According to ML-DD-RSH-CAM with spin-orbit coupling, Mg3Zn12SnS16 (I-4m2) has a predicted band gap E_g of 2.0 eV.
According to ML-r2SCAN, La3Cu3Ag (C2/m, monoclinic) has a ħω_p of 2.6 eV.